Ag2CuGeO4 (space group C2/m) was studied in ML-r²SCAN and HSE06, where its optical dielectric constant equals 5.26.
orthorhombic YErO3 (yttrium erbium oxide) (space group Pnma) was studied in ML-HSE06, where its optical dielectric constant equals 3.84.
orthorhombic ZnBAsSe (space group Pmn2_1) was studied in ML-r²SCAN, where its ε_elec from r2SCAN equals 8.6.
Within ML-HSE06, GeSi4Se6 (space group P-421c) is found to have an optical dielectric constant of 6.87.
orthorhombic Pt2HfO6 (platinum hafnium oxide) (space group Pnnm) was studied in ML-HSE06, where its optical dielectric constant equals 6.38.
rhombohedral Be3(BO3)2 (space group R-3c) was studied in ML-r²SCAN, where its ε_elec from r2SCAN equals 2.61.
Within ML-r²SCAN and r²SCAN+rVV10, orthorhombic Al2AsP (space group Pmc2_1) is found to have an optical dielectric constant of 7.82.
AgBTe2 (space group I-42d) was studied in ML-HSE06+D3, where its optical dielectric constant equals 9.2.
CdGeAs2 (space group I-42d) was studied in ML-HSEsol, where its optical dielectric constant equals 13.0.
Within ML-HSE06, monoclinic La3O3(O2)2 (space group Cm) is found to have an optical dielectric constant of 4.11.
Na2CdTiO4 (space group I-4) was studied in ML-HSE06, where its optical dielectric constant equals 2.94.
rhombohedral Ca2BiNbO6 (calcium bismuth niobium oxide) (space group R-3) was studied in ML-r²SCAN, where its ε_elec from r2SCAN equals 5.18.
orthorhombic LaPuS3 (lanthanum plutonium sulfide) (space group Pnma) was studied in ML-HSE06, where its optical dielectric constant equals 7.14.
LiHoTe2 (space group P21/c) was studied in ML-r²SCAN, where its optical dielectric constant equals 7.35.
orthorhombic Mg2ZnF6 (magnesium zinc fluoride) (space group Cmmm) was studied in ML-r²SCAN, where its optical dielectric constant equals 2.05.
Within ML-r²SCAN, rhombohedral Sr2BiScO6 (strontium bismuth scandium oxide) (space group R-3) is found to have an ε_elec from r2SCAN of 4.37.
Within ML-r²SCAN, triclinic Ca2La2O5 (calcium lanthanum oxide) (space group P-1) is found to have an optical dielectric constant of 3.94.
Within ML-r²SCAN+U and HSE06, La3MoO6 (space group R-3) is found to have an optical dielectric constant of 4.21.
Within ML-PBE0, rhombohedral K3AsO3S (space group R3c) is found to have an optical dielectric constant of 2.47.
Within ML-HSE06, monoclinic MgSeO3 (space group C2/c) is found to have an optical dielectric constant of 3.06.
Within ML-HSE06, Mg3NbO5 (space group C2/m) is found to have an optical dielectric constant of 3.75.
tetragonal CaIn2Te4 (calcium indium telluride) (space group I-4) was studied in ML-r²SCAN and r²SCAN+rVV10, where its optical dielectric constant equals 6.95.
monoclinic C16H22N8O (space group C2) was studied in ML-r²SCAN, where its optical dielectric constant equals 2.72.
rhombohedral Sr3Bi2Nb3O14 (strontium bismuth niobium oxide) (space group R-3) was studied in ML-HSE06, where its optical dielectric constant equals 5.24.
rhombohedral EuB2O4 (space group R-3) was studied in ML-HSE06, where its optical dielectric constant equals 2.83.
tetragonal Zn5In2Te8 (zinc indium telluride) (space group I-4m2) was studied in ML-r²SCAN and r²SCAN+rVV10, where its optical dielectric constant equals 8.4.
rhombohedral Pb2Mg7O9 (lead magnesium oxide) (space group R32) was studied in ML-HSE06, where its optical dielectric constant equals 4.24.
tetragonal LiZnNbO4 (lithium zinc niobium oxide) (space group P4_322) was studied in ML-HSE06, where its optical dielectric constant equals 3.92.
triclinic Be3AlV2P5O22 (space group P-1) was studied in ML-HSE06, where its optical dielectric constant equals 3.21.
rhombohedral AlBO3 (space group R-3c) was studied in ML-HSE06, on the structure from r²SCANh, where its high-frequency dielectric constant (HSE06) equals 2.95.
Within ML-HSE06, on the structure from r²SCAN, GdSbFe2O6 (space group P21/m) is found to have a high-frequency dielectric constant (HSE06) of 5.08.
monoclinic LiZnBS3 (space group Cc) was studied in ML-r²SCAN, where its ε_elec from r2SCAN equals 4.83.